# Neural-network predictions

[ML-r2SCAN+rVV10] Cs4Cd2GeSiTe8 in Cc, (100) surface: surface energy = 0.26 J/m2
[ML-r2SCAN meta-GGA] Mn3Ni4Al in P-62c: bulk modulus B0 = 152 GPa
[ML-r2SCANh] PaScSe4 in R-3m: predicted bandgap energy = 1.59 eV
[ML-DD-r2SCANH with spin-orbit coupling] SiCl2 in Pnma: predicted bandgap energy = 3.96 eV